These calculated values have been blurred a little, so none is exact

Formula & System & Functional & Double acceptor level (2−/−) below E_c [eV] \\
\hline
alpha-quartz SiO2 & pair made of Ga substituting for Si and Mg substituting for Si & approximate HSE06 & 4.07 \\